Rough figures, taken from calculations and perturbed at random

Calculations on Sc substituting for Hf next to an extra, interstitial H atom in m-HfO2 with approximate HSE06 yield a E(0/-2) − E_VBM of 4.89 eV.